According to ML-HSE06, YBi(PO4)2 (space group #119) has an electronic dielectric constant of 3.37.
According to ML-HSE06, RbTl3V2Te2Se4 (space group #12) has an electronic dielectric constant of 8.8.
At the ML-r2SCAN level, SrCaLu2O7 (space group R-3m) shows an electronic dielectric constant of 3.73.
According to ML-r2SCAN, Mg2SiO3Br2 (space group #87) has an electronic dielectric constant of 2.87.
At the ML-r2SCAN level, magnesium tungsten nitride (Mg3WN4) (space group #12) shows an electronic dielectric constant of 5.01.
At the ML-HSE06 level, GePtF5 (space group C2/c) shows an electronic dielectric constant of 2.95.
At the ML-HSE06 level, KNaY2F8 (space group Pmmm) shows an electronic dielectric constant of 2.11.
According to ML-r2SCAN and r2SCAN+rVV10, SeO2(AsO3)2 (space group #14) has an electronic dielectric constant of 3.42.